{"compound": "Y4Be2O7(110) surface", "space_group": "No. 12", "method": "ML-r²SCAN+U", "ionization energy [eV]": 3.4}
{"compound": "BaAg2Si2", "space_group": "No. 139", "method": "ML-DFT-HSE06", "predicted band gap [eV]": 0.0}